A fitted model's guesses for real and hypothetical materials (not calculations).

AlAs$_{0.0625}$P$_{0.375}$Sb$_{0.5625}$–In$_{x}$Al$_{1-x}$As (x = 0.5625) heterointerface on a (001) InP substrate; ML-HSE06 + SOC (remark: this method failed a lab check); valence band offset ΔE$_{v}$ (positive if lower in the second layer) 0.19 eV
In$_{x}$Al$_{1-x}$As (x = 0.8125)–AlAs$_{1-x}$Sb$_{x}$ (x = 0.875) heterointerface on a (001) GaSb substrate; ML-HSE06 + SOC (remark: this method failed a lab check); valence band offset ΔE$_{v}$ (positive if lower in the second layer) -0.17 eV
indium phosphide–In$_{x}$Al$_{1-x}$As (x = 0.4375) heterointerface on a (001) GaAs substrate; ML-HSE06 + SOC (remark: this method failed a lab check); valence band offset ΔE$_{v}$ (positive if lower in the second layer) -0.15 eV
In0.1875Ga0.8125As0.1875Sb0.8125/Al0.8125Ga0.1875As0.1875Sb0.8125 on InAs(110); ML-HSE06 + SOC (remark: this method failed a lab check); valence band offset ΔE$_{v}$ (positive if lower in the second layer) 0.39 eV
Ge$_{1-x}$Sn$_{x}$ (x = 0.0625)–aluminum arsenide heterointerface on a (001) Ge$_{0.9}$Sn$_{0.1}$ substrate; ML-HSE06 + SOC (remark: this method failed a lab check); valence band offset ΔE$_{v}$ (positive if lower in the second layer) 1.20 eV
MgS$_{1-x}$Te$_{x}$ (x = 0.625)–cadmium sulfide heterointerface on a (110) MgS$_{0.6875}$Se$_{0.3125}$ substrate; ML-HSE06 + SOC (remark: this method failed a lab check); valence band offset ΔE$_{v}$ (positive if lower in the second layer) 0.89 eV
In$_{0.125}$Al$_{0.3125}$Ga$_{0.5625}$As–germanium heterointerface on a (001) InP substrate; ML-HSE06 + SOC (remark: this method failed a lab check); valence band offset ΔE$_{v}$ (positive if lower in the second layer) -0.70 eV
Al0.4375Ga0.5625N/In0.0625Al0.9375N on GaN(10−10); ML-HSE06 + SOC (remark: this method failed a lab check); valence band offset ΔE$_{v}$ (positive if lower in the second layer) 0.29 eV
In$_{x}$Ga$_{1-x}$N (x = 0.125)–In$_{x}$Ga$_{1-x}$N (x = 0.25) heterointerface on a (10$\bar{1}$0) AlN substrate; ML-HSE06 + SOC (remark: this method failed a lab check); valence band offset ΔE$_{v}$ (positive if lower in the second layer) -0.14 eV
GaAs0.375P0.625/GaP0.8125Sb0.1875 on InP(001); ML-HSE06 + SOC (remark: this method failed a lab check); valence band offset ΔE$_{v}$ (positive if lower in the second layer) -0.12 eV
Zn$_{x}$Mg$_{1-x}$Se (x = 0.8125)–Zn$_{x}$Mg$_{1-x}$S (x = 0.875) heterointerface on a (001) InP substrate; ML-HSE06 + SOC (remark: this method failed a lab check); valence band offset ΔE$_{v}$ (positive if lower in the second layer) 0.27 eV
In$_{0.5625}$Al$_{0.4375}$As$_{0.4375}$P$_{0.5625}$–InAs$_{1-x}$Sb$_{x}$ (x = 0.1875) heterointerface on a (001) In$_{0.125}$Al$_{0.875}$Sb substrate; ML-HSE06 + SOC (remark: this method failed a lab check); valence band offset ΔE$_{v}$ (positive if lower in the second layer) -0.27 eV